Estimated by a model fitted to DFT

monoclinic HfO2, vacant Hf site beside Lu substituting for Hf; ML-HSE06; binding energy (positive if they attract) (Lu_Hf(-1) + v_Hf(-4) → Lu_Hf–v_Hf(-5)) -0.67 eV
3C-SiC, nearest-neighbor pair of a chlorine interstitial and boron replacing a carbon atom; ML-estimated HSE06 (remark: shallow levels aren't counted); transition level above valence band (+2/+1) 0.25 eV
α-Al2O3 (R-3c), Si_Al-Cr_i pair; estimated HSE06 (remark: shallow levels aren't counted); transition level below conduction band (+3/+2) 5.09 eV